| Compound | Space group | Case | Method | Result |
|---|---|---|---|---|
| SbNi5As | P4/mmm | (112) facet | ML-BEEF-vdW, on RPBE's structures | E_ads(O) from BEEF-vdW 0.4 eV |
| Ba4Sc2Be3Al6C15 | P-1 | (11-2) surface | ML-RPBE | adsorption energy of atomic hydrogen at the GGA-RPBE level -0.7 eV |